Machine-learning estimates, not calculations

- monoclinic hafnia [P2<sub>1</sub>/c, monoclinic], complex of a substitutional Y impurity at the Hf site and vanadium at an interstitial site: ML-predicted HSE06 (remark: shallow levels aren't counted) (-/2-) double acceptor level above the valence band 5.16 eV